Learned estimates of DFT results (not simulated directly):

Q: What does ML-HSE06 hybrid DFT give for hexagonal AgBiTeSe [P63mc]?
A: The predicted band gap E_g is 1.07 eV.

Task: estimate the ML-HSE06 hybrid DFT result for monoclinic Cs2Ca2USe6 [C2/m].
Answer: predicted band gap E_g 1.97 eV

Task: estimate the ML-HSE06+D3 result for trigonal MnMoSe2S2 [P-3m1].
Answer: predicted band gap E_g 0.09 eV

Q: What does ML-DD-r2SCANH with spin-orbit coupling give for Cs2TeSe2 [Cmc21]?
A: The predicted band gap E_g is 1.91 eV.

Task: estimate the ML-HSE06 hybrid DFT result for orthorhombic LiY4PrO8 [Cmmm] (remark: 4f levels left out).
Answer: predicted band gap E_g 4.54 eV

Task: estimate the ML-HSE06 hybrid DFT result for orthorhombic NaLi3Be2F8 [Ima2].
Answer: predicted band gap E_g 9.90 eV

Q: What does ML-PBE0 give for monoclinic RbK5B12O20Br2 [Pm]?
A: The predicted band gap E_g is 6.99 eV.

Task: estimate the ML-HSE06 hybrid DFT result for RaSO2 [Cmcm].
Answer: predicted band gap E_g 3.48 eV

Q: What does ML-HSE06 hybrid DFT give for monoclinic K2AgI4 [P21/m]?
A: The predicted band gap E_g is 0.00 eV.

Q: What does ML-HSE06 hybrid DFT give for orthorhombic MgBi2O4 [Fdd2]?
A: The predicted band gap E_g is 2.70 eV.

Q: What does ML-HSE06 hybrid DFT give for orthorhombic Li3CrNi6Pd6O16 [Cmmm]?
A: The predicted band gap E_g is 0.76 eV.

Task: estimate the ML-HSE06 hybrid DFT result for orthorhombic potassium triiodomercurate(II) [Pnma].
Answer: predicted band gap E_g 2.64 eV

Q: What does an ML model of an optimally tuned hybrid give for monoclinic Sc6Ge10O29 [C2]?
A: The predicted band gap E_g is 6.82 eV.

Q: What does ML-HSE06 hybrid DFT give for orthorhombic Ba2FeGaO5 [Pnma]?
A: The predicted band gap E_g is 3.97 eV.

Task: estimate the ML-HSE06 hybrid DFT result for monoclinic KLu(CO3)2 [C2/c].
Answer: predicted band gap E_g 6.50 eV

Q: What does an ML model of an optimally tuned hybrid with spin-orbit coupling give for rhombohedral Ta2MnHgF14 [R-3]?
A: The predicted band gap E_g is 6.52 eV.